Estimated by a model fitted to DFT

Calculations on the Cl_C-Mg_Si associate in 3C-silicon carbide with ML-estimated HSE (remark: shallow levels aren't counted) yield an E(2+/1+) - E_VBM of 0.02 eV.